Machine-learning estimates for materials that may not exist:

[ML-r2SCAN meta-GGA] Ta3Ti5Cu8Au12 in P4/mmm: longitudinal speed of sound = 4.05 km/s
[ML-r2SCAN meta-GGA] Cs6Ti2Se2F3 in Imm2: imaginary part of the interband dielectric function at 2 eV = 1.31
[ML-r2SCAN meta-GGA] ScRh4Ga8 in I4/mmm: optical dielectric constant (real part, 633 nm) = -1.7
[ML-r2SCAN meta-GGA] ordered Mg0.5Zn0.5Se in I-42d: maximum e_31,f of a clamped film = 0.141 C/m2